Estimates, from a fitted model

For each compound: ML-estimated band gap E_g [eV]; ML-estimated thermal conductivity [W/(m K)]; ML-estimated formation enthalpy [eV/atom]; ML-estimated ion-clamped dielectric constant
Rb0.2K0.8PO3: 7.1 1.37 -2.6 2.22
gadolinium thulium oxide (GdTmO3): 5.8 2.39 -3.9 4.06
LiCaAsO4: 5.5 3.45 -2.4 2.88
Sn3N3.8As0.2: 1.8 20.5 0.00 6.6
erbium lutetium silver selenide (Er0.3Lu0.7AgSe2): 1.8 0.69 -1.3 7.4
SmLa(AsO4)2: 5.3 3.68 -2.7 3.60
CdCu2SiSe4: 1.9 1.38 -0.48 7.2
aluminum gallium nitride (Al0.65Ga0.35N): 4.9 31.3 -1.3 4.43